Values estimated by a neural network for materials that may not exist (not first-principles results).

[ML-DFT-HSE06] NaPr2ZrBiP2Se11 (P21) (remark: 4f levels left out): predicted band gap = 2.06 eV
[ML-DFT-HSE06] CsKZrCl3F3 (#1): predicted band gap = 6.13 eV
[ML-DD-r2SCANH with spin-orbit coupling] Na3MnCr2S6 (#12): predicted band gap = 1.19 eV
[ML-DFT-HSE06] PtMoO4 (#82): predicted band gap = 2.78 eV